Properties predicted by machine learning for known or invented materials (not first-principles results):

[ML-DFT-r2SCAN] orthorhombic Ag4 In4 La3 (Immm): shear modulus = 25 GPa
[ML-HSE06 + spin-orbit coupling] In0.25Ga0.75As0.125Sb0.875/MgTe0.5S0.5 on a (110) MgS0.5Te0.5 substrate (remark: this method failed a lab check): electron barrier from the first layer into the second = 0.7 eV
[ML-DFT-r2SCAN] Pt3Ru gate on amorphous HfO2 (remark: a learned potential made the glass): unrelaxed work of separation = 1.6 J/m²
[ML-r2SCAN+rVV10] film of Sb(0001) on Ti-ended Ti5Si3(0001) (remark: this method failed a lab check): work of separation = 1.9 J/m²
[ML-DFT-r2SCAN] PtGe/GaN(000-1): interface energy = 1.4 J/m²
[ML-r2SCAN+rVV10] amorphous Ga51Si24Zn15W10 oxide (remark: a learned potential made the glass): Young's modulus = 75 GPa
[ML-DFT-r2SCAN] trigonal CNGS (10-10) surface (P321): ionization energy = 6.9 eV
[ML-r2SCAN+rVV10] Pt(111)/WSe2 monolayer contact: unrelaxed work of separation = 0.9 J/m²
[ML-r2SCAN with HSE06 band edges] orthorhombic Mg1 S3 Zn2 (Imm2), Cr_Mg center (remark: further charges may be stable): transition level above valence band (+1/0) = 1.3 eV
[ML-DFT-r2SCAN] rhombohedral F8 Mg3 Na2 (R-3m): shear modulus = 26 GPa
[ML-RPBE] rhombohedral Ag2 Pt4 Rh1 (02-21) surface (R-3m): adsorption energy of H by RPBE = -0.4 eV
[ML-DFT-HSE06] triclinic Ba1 Bi1 Ni2 Rh1 (P1): predicted band gap = 0.0 eV